## Ti3Rh2Zn (P4/mmm)
ML-r2SCAN results
unscreened plasma energy of free electrons: 4.39 eV

## Be₂Pd₉Ta (P4/mmm)
ML-r2SCAN results
elastic constant (C13): 165 GPa